These calculated values have been blurred a little, so none is exact

wurtzite GaN [P63mc], In on the Ga site next to a Mn atom occupying a Ga site by approximate HSE06 → binding energy of the pair in charge state +2 -0.19 eV
monoclinic ZrO2, first-neighbour pair formed by Sc on the Zr sublattice and a single Si atom replacing Zr by approximate HSE06 (remark: some electrons of Sc_Zr–Si_Zr(-2) may be the host's own) → binding energy for Sc_Zr(-1) + Si_Zr(-1) → Sc_Zr–Si_Zr(-2) -0.19 eV
germanium, nearest-neighbour configuration of Si occupying one Ge site and the F interstitial by approximate HSE06 → binding energy (attraction positive) for Si_Ge(0) + F_i(+1) → Si_Ge–F_i(+1) 0.45 eV
zinc-blende SiGe, P in place of one Ge atom paired with an O_i interstitial, an ordered alloy by approximate HSE06 → equilibrium binding energy at mid-gap 0.74 eV